# Predictions of a model fitted to DFT for materials that may not exist (not simulated directly)

* intermetallic La9Fe2Sn12Pd4 in C2/m, monoclinic: ML-DFT (r2SCAN) unscreened plasma frequency 1.68 eV
* intermetallic Zr4ZnSn in P4/mcc, tetragonal: ML-DFT (r2SCAN) unscreened plasma frequency 3.18 eV
* intermetallic Sc3IrGa2Al3 in P-62m, hexagonal: ML-DFT (r2SCAN) unscreened plasma frequency 3.16 eV
* intermetallic HfV2Pd9 in I4/mmm, tetragonal: ML-DFT (r2SCAN) unscreened plasma frequency 3.00 eV
* Y2Ru2Ge2B in C2/m: ML-DFT (r2SCAN) unscreened plasma frequency 3.22 eV
* intermetallic NiPd3Zn12 in P4/mmm, tetragonal: ML-DFT (r2SCAN) unscreened plasma frequency 7.75 eV
* manganese zirconium germanide Mn2ZrGe in Fm-3m, cubic: ML-DFT (r2SCAN) unscreened plasma frequency 4.17 eV
* Ti2NbSnTe2Pd6O in P-1, triclinic: ML-DFT (r2SCAN) unscreened plasma frequency 2.36 eV
* intermetallic Pt2AgZn6 in C2/m, monoclinic: ML-DFT (r2SCAN) unscreened plasma frequency 6.67 eV
* intermetallic Zr2Al5Au4 in Cmc21, orthorhombic: ML-DFT (r2SCAN) unscreened plasma frequency 2.85 eV
* intermetallic Y3PdBa2 in C2/m, monoclinic: ML-r2SCAN+rVV10 unscreened plasma frequency 1.60 eV
* NaPtO3 in R-3: ML-DFT (r2SCAN) unscreened plasma frequency 0.86 eV
* Sc3Co3C in Fd-3m: ML-DFT (r2SCAN) unscreened plasma frequency 1.50 eV
* Pt2LiIn in P4/mmm: ML-DFT (r2SCAN) unscreened plasma frequency 6.04 eV
* Bi3Co24Al3Y14P14 in Fm-3m, cubic: ML-DFT (r2SCAN) unscreened plasma frequency 1.51 eV
* nickel indium antimonide Ni12InSb3 in P4/mmm, tetragonal: ML-DFT (r2SCAN) unscreened plasma frequency 2.77 eV
* Si5InSn4 in R-3m, rhombohedral: ML-DFT (r2SCAN) unscreened plasma frequency 4.42 eV
* calcium platinum silicide Ca2Pt3Si in R-3m, rhombohedral: ML-DFT (r2SCAN) unscreened plasma frequency 5.01 eV
* intermetallic NbPd9In2 in P4/mmm, tetragonal: ML-DFT (r2SCAN) unscreened plasma frequency 2.98 eV
* molybdenum arsenide Mo2As3 in C2/m, monoclinic: ML-r2SCAN+rVV10, from the Fermi surface average plasma frequency 2.25 eV
* intermetallic TiTa3Mo2 in Amm2, orthorhombic: ML-DFT (r2SCAN) unscreened plasma frequency 5.14 eV
* intermetallic PdInSn in F-43m, cubic: ML-DFT (r2SCAN) unscreened plasma frequency 7.23 eV
* Sc3Mg6Zn5 in Pmmn: ML-DFT (r2SCAN) unscreened plasma frequency 3.29 eV
* copper nickel tin nitride CuNiSnN4 in Immm, orthorhombic: ML-r2SCAN+U unscreened plasma frequency 2.48 eV
* scandium indium nitride Sc6In2N in Fm-3m, cubic: ML-r2SCAN, from the Fermi surface average plasma frequency 2.32 eV
* intermetallic Zn4Cu3Hf in P-3m1, trigonal: ML-DFT (r2SCAN) unscreened plasma frequency 5.18 eV
* Pd14Ir6Fe8TiBa7 in P-6m2, hexagonal: ML-DFT (r2SCAN) unscreened plasma frequency 2.10 eV
* niobium rhodium antimonide NbRhSb in F-43m, cubic: ML-DFT (r2SCAN) unscreened plasma frequency 2.88 eV
* neptunium magnesium zinc carbide NpMg2ZnC in C2/m, monoclinic: ML-DFT (r2SCAN) unscreened plasma frequency 2.54 eV
* intermetallic Ba4Sr3Tl9Au4 in Pm-3m, cubic: ML-DFT (r2SCAN) unscreened plasma frequency 3.27 eV
* intermetallic HfNiPd6 in P4/mmm, tetragonal: ML-DFT (r2SCAN) unscreened plasma frequency 3.58 eV
* intermetallic Ca2CeAu in Fm-3m, cubic: ML-DFT (r2SCAN) unscreened plasma frequency 2.35 eV